Compound; Theory; Remark; Result
Hf3Ni–amorphous HfSiO4 interface; ML-r²SCAN; "a learned potential made the glass; this method failed a lab check"; effective work function 3.91 eV
a-Se82Sb18; ML-r2SCAN+rVV10; a learned potential made the glass; Young modulus 15.2 GPa